In₅Si₃P₂Ir₁₀ in P-6m2, hexagonal was studied in ML-r2SCAN meta-GGA, where its rms Fermi velocity equals 5.89 ×10⁵ m/s.
Within ML-r2SCAN meta-GGA, Mg₂Pt₆Si in P4/mmm, tetragonal is found to have a rms Fermi velocity of 5.68 ×10⁵ m/s.
Within ML-r2SCAN meta-GGA, ZrTaCa in P6₃/mmc, hexagonal is found to have a rms Fermi velocity of 3.98 ×10⁵ m/s.
V₅Mo₂Pt in I4/mmm, tetragonal was studied in ML-r2SCAN meta-GGA, where its rms Fermi velocity equals 4.17 ×10⁵ m/s.
BaPSb in Ima2, orthorhombic was studied in ML-r2SCAN meta-GGA, where its rms Fermi velocity equals 4.32 ×10⁵ m/s.
PtAg₆Au in P4/mmm, tetragonal was studied in ML-r2SCAN meta-GGA, where its rms Fermi velocity equals 11.0 ×10⁵ m/s.
Within ML-r2SCAN meta-GGA, Ba₅Ag₂Ru₅ in C2/m, monoclinic is found to have a rms Fermi velocity of 2.93 ×10⁵ m/s.
Within ML-r2SCAN meta-GGA, Sn₂NiIn in Cmce, orthorhombic is found to have a rms Fermi velocity of 7.32 ×10⁵ m/s.